Within ML-r2SCAN, Co4PtGa5 in P4/mmm is found to have an absorption of a small sphere in water (700 to 1350 nm) of 7.50 μm²/μm³.